Rough figures, taken from calculations and perturbed at random

HfO2 (Pca21), nearest-neighbor pair of a missing O atom and Sc in place of one Hf atom / approximate HSE06 / transition level above valence band (+1/0): 4.38 eV
HfZrO4 (Pc), C on O's site next to Y on Zr's site, an ordered alloy / approximate HSE06 / neutral complex dissociation energy: 2.68 eV
4H-SiC, B on C's site next to Mg on Si's site / approximate HSE06 (remark: B_C–Mg_Si can rearrange into a lower defect) / charge-neutral pair binding energy: 1.4 eV
silicon, Au on Si's site next to interstitial Na / approximate HSE06 / E_C − ε(0/-1): 0.99 eV